Estimates, from a fitted model

For each compound: ML-estimated band gap energy [electron-volts]; ML-estimated atomic volume [Å³/atom]; ML-estimated formation enthalpy [eV per atom]; ML-estimated thermal conductivity [W/(m K)]
EuNd2S3.7Se0.3: 1.78 24 -2.41 1.30
TlPb0.98Sn0.02I3: 2.16 41 -0.64 0.249
MnIn2PbSe0.02S4.98: 1.43 22 -0.75 0.98
NdCu0.99Cs0.01TeO (P4/nmm): 2.29 19.7 -1.97 2.12
Mg0.92Fe0.08O: 4.45 9.5 -2.96 10.0
TlSb0.5Bi0.5Se2: 0.25 29 -0.34 0.61
MgHg2Se3: 1.09 27 -0.63 0.77
Zn2In2Se5: 1.98 25 -0.69 2.01
BaMnF9: 2.67 14.0 -2.47 1.15
Tl2In2Cl6: 3.11 29 -1.20 0.53
Ba6ScSe2AgS6: 2.54 29 -2.15 0.82
CsErCuSe3: 1.58 28 -1.45 1.02
Sr4V2(Ge2O7)3: 3.22 13.7 -2.47 1.76
Ba1.764H2.529I0.92Cl0.08: 3.06 24 -1.12 1.63
Cu3NbS3.91Se0.09: 2.57 20 -0.71 3.77
K3LaCl6: 6.43 32 -2.43 1.04